{"formula": "ScMg2Sn2", "sg": "I4/mmm", "xc": "ML-DFT (r2SCAN)", "mean sound speed [km/s]": 2.06}
{"formula": "ScTaNi2O6", "sg": "R3", "xc": "ML-r2SCAN+U", "mean sound speed [km/s]": 4.00}
{"formula": "La9Cu3Sn12Pt4Rh8", "sg": "P-62m, No. 189", "xc": "ML-DFT (r2SCAN)", "mean sound speed [km/s]": 2.43}
{"formula": "CoPd3", "sg": "P4/mmm", "xc": "ML-DFT (r2SCAN)", "mean sound speed [km/s]": 2.78}
{"formula": "SrMgPdZn", "sg": "R3m, No. 160", "xc": "ML-DFT (r2SCAN)", "mean sound speed [km/s]": 2.21}
{"formula": "Sc5IrAu4", "sg": "P4/mmm, No. 123", "xc": "ML-DFT (r2SCAN)", "mean sound speed [km/s]": 2.16}
{"formula": "GaPd3MoSe8", "sg": "R3m, No. 160", "xc": "ML-DFT (r2SCAN)", "mean sound speed [km/s]": 1.93}
{"formula": "Zn14NiAlO16", "sg": "Pmmm", "xc": "ML-r2SCAN+U", "mean sound speed [km/s]": 3.65}
{"formula": "Y2Au2Sn", "sg": "P4/mbm, No. 127", "xc": "ML-DFT (r2SCAN)", "mean sound speed [km/s]": 2.17}
{"formula": "BaGaCu2", "sg": "P4/mmm", "xc": "ML-DFT (r2SCAN)", "mean sound speed [km/s]": 2.01}
{"formula": "ThSiGeTe2", "sg": "P2/m", "xc": "ML-r2SCAN+rVV10", "mean sound speed [km/s]": 2.00}
{"formula": "Al4IrS3", "sg": "I4/mmm, No. 139", "xc": "ML-r2SCAN+rVV10", "mean sound speed [km/s]": 3.57}
{"formula": "Dy2Tc2Te7", "sg": "Fd-3m, No. 227", "xc": "ML-DFT (r2SCAN)", "mean sound speed [km/s]": 2.20}
{"formula": "Fe2WTc3(PO4)6", "sg": "R3", "xc": "ML-r2SCAN+U", "mean sound speed [km/s]": 4.04}
{"formula": "ScIr2C2N", "sg": "I4/mmm, No. 139", "xc": "ML-DFT (r2SCAN)", "mean sound speed [km/s]": 3.64}
{"formula": "Li3Sc2(PO4)3", "sg": "Cc", "xc": "ML-DFT (r2SCAN)", "mean sound speed [km/s]": 4.64}
{"formula": "Sr2NbAsO6", "sg": "R3", "xc": "ML-r2SCAN+U", "mean sound speed [km/s]": 2.64}
{"formula": "TiVCr3B5", "sg": "Immm, No. 71", "xc": "ML-DFT (r2SCAN)", "mean sound speed [km/s]": 6.90}
{"formula": "La7Pt3", "sg": "Pm", "xc": "ML-DFT (r2SCAN)", "mean sound speed [km/s]": 1.48}
{"formula": "LaAgO2", "sg": "P-421m", "xc": "ML-r2SCAN+rVV10", "mean sound speed [km/s]": 2.19}
{"formula": "YRhSi", "sg": "P4/nmm", "xc": "ML-r2SCAN+rVV10", "mean sound speed [km/s]": 3.59}
{"formula": "La3GeIn", "sg": "Cmcm, No. 63", "xc": "ML-r2SCAN+rVV10", "mean sound speed [km/s]": 2.07}
{"formula": "Sr2IrMnN", "sg": "Pnna, No. 52", "xc": "ML-DFT (r2SCAN)", "mean sound speed [km/s]": 2.59}
{"formula": "KCuCrI6", "sg": "P21/c", "xc": "ML-r2SCAN+U", "mean sound speed [km/s]": 1.36}